ML estimates for materials that may not exist (not calculations).

Ba<sub>0.5</sub>Sr<sub>0.5</sub>HfO<sub>3</sub>/LaAl<sub>0.5</sub>Ga<sub>0.5</sub>O<sub>3</sub> heterojunction on LaScO<sub>3</sub>(001) / an ML model of a dielectric-dependent hybrid+SOC (remark: this method failed a lab check) / VBM of Ba<sub>0.5</sub>Sr<sub>0.5</sub>HfO<sub>3</sub> relative to LaAl<sub>0.5</sub>Ga<sub>0.5</sub>O<sub>3</sub> -0.58 eV
Fd-3m YPt2(111) on R-3m GeSb2Te4(0001) / ML-r2SCAN+rVV10 with HSE06 band edges (remark: this method failed a lab check) / Schottky barrier Φ<sub>n</sub> 0.03 eV
ScRuBi<sub>4</sub> (space group P2/c) / ML-r2SCAN meta-GGA / Drude plasma energy ħΩ_p 2.66 eV
β-Al0.5Ga1.5O3/β-Al1.25In0.25Ga0.5O3 on β-Al1.5In0.5O3(010) / an ML model of a dielectric-dependent hybrid+SOC (remark: this method failed a lab check) / VBM of β-Al<sub>0.5</sub>Ga<sub>1.5</sub>O<sub>3</sub> relative to β-Al<sub>1.25</sub>In<sub>0.25</sub>Ga<sub>0.5</sub>O<sub>3</sub> 0.23 eV
LiAcSeO<sub>5</sub> (space group C2/c) / ML-r2SCAN meta-GGA / conduction-band effective mass 0.62 mₑ
BaMg(SeO<sub>3</sub>)<sub>2</sub> (space group Pnma), temperature: 300 / ML-r2SCAN meta-GGA / lattice contribution to the thermal conductivity at 300 K (directional average, single isotope per element, r2SCAN + BTE) 1.38 W m⁻¹ K⁻¹
Zr<sub>4</sub>InSi (space group P4/mcc), (001) surface plane / ML-r2SCAN+rVV10 / surface formation energy 2.00 J/m^2
SiGe<sub>3</sub>/amorphous Gd<sub>0.8</sub>N<sub>0.2</sub>O<sub>1.7</sub> interface / ML-r2SCAN with hybrid band edges (remark: a learned potential made the glass; this method failed a lab check) / ΔE<sub>c</sub> (Gd<sub>0.8</sub>N<sub>0.2</sub>O<sub>1.7</sub> minus SiGe<sub>3</sub>) 2.00 eV
Y2Zr2O5S2 (space group I4/mmm) / ML-HSE06+D3 / estimated band gap 3.19 eV
Ta<sub>5</sub>C<sub>3</sub> (space group R-3m), (01-15) surface plane / ML-DFT (PBEsol) / surface formation energy 2.74 J/m^2
Sr<sub>2</sub>MoO<sub>5</sub> (space group Pnma), (101) surface plane, from the bulk band edges / ML-HSE06 hybrid DFT / valence band maximum below the vacuum level 6.24 eV
Y6Al3Zn7CuSi2Pd2 (space group R-3m) / ML-r2SCAN meta-GGA / shear modulus of elasticity 53 GPa
amorphous SiO<sub>2</sub>/HfO<sub>2</sub> stack with an oxide layer whose cations are 75% lithium and 25% aluminum / ML-r2SCAN meta-GGA (remark: a learned potential made the glass; this method failed a lab check; the HfO2 is largely crystalline) / Vth change -0.674 V
two-layer NbCoTe<sub>2</sub> / ML-r2SCAN+rVV10 (remark: this method failed a lab check) / separation energy per unit area 0.372 J/m^2
titanium (space group P6<sub>3</sub>/mmc), isolated Ag impurity / ML-r2SCAN meta-GGA / E<sub>sol</sub> relative to the pure solute element 0.43 eV
PbSb<sub>2</sub>O<sub>6</sub>(10-11) [P-31m] on a Ca<sub>2</sub>GeO<sub>4</sub>(101) [Pnma] substrate / ML-r2SCAN+rVV10 with HSE06 band edges / VBM of PbSb<sub>2</sub>O<sub>6</sub> relative to Ca<sub>2</sub>GeO<sub>4</sub> 0.82 eV
Zn<sub>4</sub>Cd<sub>9</sub>Te<sub>10</sub>Se<sub>3</sub> (space group C2/c), (10-1) surface plane / ML-r2SCAN+rVV10 / surface formation energy 0.39 J/m^2
Bi<sub>12</sub>Ta<sub>3</sub>WO<sub>28</sub> (space group P1) / ML-HSE06 hybrid DFT / ε<sub>∞</sub> 5.59
Nb5Ge (space group P-4m2) / ML-r2SCAN meta-GGA / E<sub>f</sub> -0.16 eV/atom
YTe in contact with Ge(111) / ML-r2SCAN meta-GGA / specific interface energy γ<sub>i</sub> 0.01 J/m^2
Ti2MnAl3 (space group R32) / ML-r2SCAN meta-GGA / estimated band gap 0.00 eV
BaAgCrSe<sub>3</sub> (space group Cmc2<sub>1</sub>) / ML-HSE06 hybrid DFT / estimated band gap 0.79 eV
TlGa<sub>3</sub>I<sub>4</sub> (space group Pccm) / ML-r2SCAN+rVV10 (remark: without LO-TO splitting) / top zone-centre optical mode 154 cm-1
Ta<sub>3</sub>W<sub>2</sub>Mo<sub>4</sub> (space group I4/mmm), (103) surface plane / ML-r2SCAN meta-GGA / workfunction 4.21 eV